A fitted model's guesses for known or invented materials.

| formula | space group | method | formation enthalpy [eV per atom] |
|---|---|---|---|
| NdB7As8O24 | P3m1 | ML-r2SCAN+rVV10 | -2.01 |